## WHoO4Cl (space group No. 12)
ML-DFT (r2SCAN) results
reflectivity below the band gap: 0.085

## Mo8BeCa7O32 (space group No. 1)
ML-DFT (r2SCAN) results
reflectivity below the band gap: 0.098

## RuZn4O6 (space group No. 167)
ML-hybrid DFT (HSE06) results
reflectivity below the band gap: 0.142

## W8Sr3Ba21N32 (space group No. 148)
ML-hybrid DFT (HSE06) results
reflectivity below the band gap: 0.138

## Sr5Si9O23 (space group No. 160)
ML-hybrid DFT (HSE06) results
reflectivity below the band gap: 0.0504

## Al2HfO5 (space group P21)
ML-hybrid DFT (HSE06) results
reflectivity below the band gap: 0.088

## LiRuSO5H (space group No. 14)
ML-hybrid DFT (HSE06) results
reflectivity below the band gap: 0.092

## BiOF (bismuth oxyfluoride) (space group No. 148)
ML-hybrid DFT (HSE06) results
reflectivity below the band gap: 0.108

## Mo8KP2O22 (space group No. 156)
ML-hybrid DFT (HSE06) results
reflectivity below the band gap: 0.139

## PtHgSrO4 (space group No. 74)
ML-DFT (r2SCAN) results
reflectivity below the band gap: 0.167

## InFeB2O6 (space group No. 148)
ML-hybrid DFT (HSE06) results
reflectivity below the band gap: 0.103

## Cd3V2O8 (cadmium orthovanadate) (space group No. 64)
ML-r2SCAN+U and HSE06 results
reflectivity below the band gap: 0.110